Surrogate-model predictions for known or invented materials:

ML-DFT-r2SCAN run on TlScW₂O₈ in #6 finished: optical dielectric constant = 4.27